Rough figures, taken from calculations and perturbed at random

According to approximate hybrid DFT (HSE06), a nearest-neighbor H_i–Y_Hf pair in o-HfO2 [Pca2_1] has a binding energy (positive if they attract) (Y_Hf(0) + H_i(+1) → Y_Hf–H_i(+1)) of 0.64 eV.